A fitted model's guesses for known or invented materials (not simulated directly)

ML-DFT-HSE06 run on Ba2Be3Al6Si6O26 (P-1), (-111) surface, from the bulk band edges finished: ionization energy = 8.5 eV
ML-r2SCAN+rVV10 run on SrBiS2F (P4/nmm), (100) facet, from the bulk band edges finished: ionization energy = 5.0 eV
ML-DFT-HSE06 run on Sr3Pb2O7 (I4/mmm), (001) facet, from the bulk band edges finished: ionization energy = 5.3 eV
ML-DFT-HSE06 run on B3As2P (Cmc21), (100) surface, from the bulk band edges finished: ionization energy = 5.3 eV
ML-DFT-r2SCAN run on Sr2MgMoO6 (C2/m), (001) facet, from the bulk band edges finished: ionization energy = 4.5 eV
ML-DFT-r2SCAN run on CuZnF4 (C2/c), (111) facet, from the bulk band edges finished: ionization energy = 7.9 eV
ML-DFT-r2SCAN run on Li3Be3V3Bi4O18 (Pbam), (201) facet, from the bulk band edges finished: ionization energy = 6.6 eV
ML-DFT-r2SCAN run on Sr3CaBr8O24 (P1), (100) facet, from the bulk band edges finished: ionization energy = 7.5 eV